ML estimates for real and hypothetical materials

[ML-r2SCAN] Y4Si3Te (space group P-1, no. 2): ρ × λ (worst axis) = 50 ×10⁻¹⁶ Ω m²
[ML-r2SCAN+rVV10] cubic zinc sulfide (110)/Al6Ge5 (10-11): interfacial dipole energy = 0.21 eV
[ML-r2SCAN+U] MoNiZr3Sr2O11 (space group I4/mmm, no. 139): estimated smallest direct band-gap energy Eg,dir = 1.29 eV
[ML-HSE06] NiY2H5 (space group I4mm, no. 107): estimated Eg^SOC = 0.14 eV